# Properties predicted by machine learning for real and hypothetical materials (not first-principles results)

[ML-r2SCAN+rVV10] glassy Sb25Ge33Te30S12 (remark: a learned potential made the glass): Young's modulus = 29.8 GPa
[ML-r2SCAN meta-GGA] amorphous Mo58W33Al9 (remark: a learned potential made the glass; the modulus is about 15% above a fully relaxed glass's): Young's modulus = 188 GPa
[ML-r2SCAN meta-GGA] glassy Zr56N38W6 (remark: a learned potential made the glass; the modulus is about 15% above a fully relaxed glass's): Young's modulus = 173 GPa
[ML-r2SCAN+rVV10] glassy 97.4SiO2–2.6Y2O3 (mol%) (remark: a learned potential made the glass): Young's modulus = 68 GPa
[ML-r2SCAN+rVV10] glassy 88.6In2O3–9.5MgO–1.9Ga2O3 (mol%) (remark: a learned potential made the glass): Young's modulus = 110 GPa
[ML-r2SCAN+rVV10] glassy 74ZnO–17GeO2–9WO3 (mol%) (remark: a learned potential made the glass): Young's modulus = 81 GPa
[ML-r2SCAN+rVV10] glassy Hf0.77Y0.16Si0.07O1.698N0.148 (remark: a learned potential made the glass): Young's modulus = 141 GPa
[ML-r2SCAN+rVV10] glassy 70.1MgO–15.6La2O3–14.3Ta2O5 (mol%) (remark: a learned potential made the glass): Young's modulus = 105 GPa
[ML-r2SCAN meta-GGA] amorphous Fe48B30Ni22 (remark: a learned potential made the glass; the modulus is about 15% above a fully relaxed glass's): Young's modulus = 185 GPa
[ML-r2SCAN+rVV10] glassy 36.1P2O5–63.9ZrO2 (mol%) (remark: a learned potential made the glass): Young's modulus = 73 GPa
[ML-r2SCAN meta-GGA] melt-quenched amorphous Y53La30Si17 (remark: a learned potential made the glass; the modulus is about 15% above a fully relaxed glass's): Young's modulus = 41.4 GPa
[ML-r2SCAN+rVV10] amorphous Sb57Ti31Si12 oxide (remark: a learned potential made the glass): Young's modulus = 82 GPa